Task: estimate the ML-r²SCAN shifted to the HSE06 gap result for Ge₂TiPt₄Sb₄ (No. 121).
Answer: absorption threshold for vertical transitions at α = 1 μm⁻¹ 1.2 eV

Q: What does ML-r²SCAN shifted to the HSE06 gap give for Na₃AlN₂ (No. 72)?
A: The absorption threshold for vertical transitions at α = 1 μm⁻¹ is 2.8 eV.